These calculated values have been blurred a little, so none is exact.

For N on O's site next to interstitial H in cubic Y2O3 (Ia-3), the approximate HSE06 metastable (−/2−) level's depth below the conduction band minimum is 2.03 eV.
The metastable (2−/3−) level's depth below the conduction band minimum that approximate HSE06 assigns to a pair made of substitutional magnesium on the hafnium site and substitutional calcium on the hafnium site (Mg_Hf–Ca_Hf) in monoclinic hafnium dioxide (remark: the host may rearrange around Ca_Hf–Mg_Hf(-2)) is 3.96 eV.
Approximate HSE06 puts the metastable (0/−) level's depth below the conduction band minimum for a pair made of an interstitial copper atom and substitutional boron on the silicon site (Cu_i–B_Si) in α-quartz silicon dioxide (P3_221, trigonal) at about 0.58 eV.
Within approximate HSE06, the metastable (0/−) level's depth below the conduction band minimum for a pair made of substitutional calcium on the hafnium site and substitutional barium on the hafnium site (Ca_Hf–Ba_Hf) in monoclinic hafnium dioxide (remark: the host may rearrange around Ba_Hf–Ca_Hf(0)) comes to about 3.42 eV.
With the approximate HSE06 functional, the metastable (5+/4+) level's depth below the conduction band minimum for N on O's site next to interstitial H in monoclinic HfO2 (P21/c) (remark: the host may rearrange around N_O–H_i(+5); N_O–H_i(+5) may not be converged) works out to 4.31 eV.
The approximate HSE06 data give the metastable (7+/6+) level's depth below the conduction band minimum for a pair made of substitutional sulfur on the oxygen site and substitutional lutetium on the hafnium site (S_O–Lu_Hf) in baddeleyite-type hafnium dioxide (remark: Lu_Hf–S_O(+7) may not be converged; a level of Lu_Hf–S_O may be missing) as 4.6 eV.
Modelling substitutional carbon on the aluminum site (C_Al) in sapphire (aluminium oxide) with approximate HSE06, one finds that the metastable (−/2−) level's depth below the conduction band minimum is about 1.57 eV.
In this work, the metastable (+/0) level's depth below the conduction band minimum for Cl on O's site in Cu2O (Pn-3m) at the approximate HSE06 level is about 0.96 eV.
The predicted metastable (3−/4−) level's depth below the conduction band minimum for a pair made of substitutional germanium on the silicon site and substitutional germanium on the silicon site (Ge_Si–Ge_Si) in beta-silicon nitride (remark: Ge_Si–Ge_Si(-4) has rearranged away from the named sites; Ge_Si–Ge_Si(-4) may not be converged; some electrons of Ge_Si–Ge_Si(-4) may be the host's own), using approximate HSE06, is about 1.2 eV.
The entry for a pair made of substitutional zirconium on the scandium site and substitutional nitrogen on the oxygen site (Zr_Sc–N_O) in cubic scandium(III) oxide (Ia-3, cubic) (remark: N_O–Zr_Sc(+5) has rearranged away from the named sites; N_O–Zr_Sc(+5) may not be converged) records the approximate HSE06 metastable (5+/4+) level's depth below the conduction band minimum as 4.75 eV.
Within the approximate HSE06 approximation, the metastable (+/0) level's depth below the conduction band minimum for an interstitial hydrogen atom (H_i) in monoclinic hafnium dioxide (P2_1/c, monoclinic) takes the value 0.35 eV.
Here the metastable (2−/3−) level's depth below the conduction band minimum for a pair made of a vacant silicon site and substitutional fluorine on the oxygen site (Va_Si–F_O) in hafnium orthosilicate (HfSiO4) (I4_1/amd, tetragonal) (remark: F_O–v_Si can rearrange into a lower defect) is given by approximate HSE06 as about 4.41 eV.
We report the approximate HSE06 metastable (0/−) level's depth below the conduction band minimum for a pair made of an interstitial hydrogen atom and a vacant titanium site (H_i–Va_Ti) in rutile (titania) (remark: sensitive to the host's soft mode; the host may rearrange around v_Ti–H_i(0)) as 2.11 eV.
The value we adopt for the approximate HSE06 metastable (−/2−) level's depth below the conduction band minimum of a pair made of an interstitial hydrogen atom and substitutional phosphorus on the silicon site (H_i–P_Si) in hafnon (hafnium orthosilicate) is 2.32 eV.
In approximate HSE06, the metastable (3−/4−) level's depth below the conduction band minimum associated with a pair made of a vacant silicon site and substitutional germanium on the silicon site (Va_Si–Ge_Si) in beta-silicon nitride (P6_3/m, hexagonal) (remark: Ge_Si–v_Si(-4) may not be converged; Ge_Si–v_Si can rearrange into a lower defect) is about 2.52 eV.
Property: metastable (4+/3+) level's depth below the conduction band minimum; system: a pair made of substitutional scandium on the zirconium site and substitutional carbon on the oxygen site (Sc_Zr–C_O) in monoclinic zirconium oxide (P2_1/c, monoclinic) (remark: C_O–Sc_Zr(+3) has rearranged away from the named sites); approximate HSE06 value: 3.24 eV.
The entry for a pair made of substitutional hafnium on the gallium site and substitutional carbon on the oxygen site (Hf_Ga–C_O) in monoclinic gallia (remark: the host may rearrange around C_O–Hf_Ga(+3)) records the approximate HSE06 metastable (4+/3+) level's depth below the conduction band minimum as 2.33 eV.
Using approximate HSE06, we find that the metastable (2−/3−) level's depth below the conduction band minimum for Mg on Zn's site next to a vacancy of Ga in InGaZnO4 (P2/m, an ordered alloy) is about 1.5 eV.
